These calculated values have been blurred a little, so none is exact.

For In in the Ag matrix (T = 750 K), the approximate r2SCAN free energy of segregation to grain boundaries is -0.22 eV.
System: N in the Ag matrix (T = 400 K); functional: approximate r2SCAN; free energy of segregation to grain boundaries: about -0.11 eV.
The approximate r2SCAN free energy of segregation to grain boundaries for Te in the Ru matrix (T = 400 K) is -0.95 eV.
The value we adopt for the approximate r2SCAN free energy of segregation to grain boundaries of Zn in the Ag matrix (T = 550 K) is 0.0 eV.
When Si in the Mo matrix (T = 600 K) is treated with approximate r2SCAN, the free energy of segregation to grain boundaries is -0.8 eV.
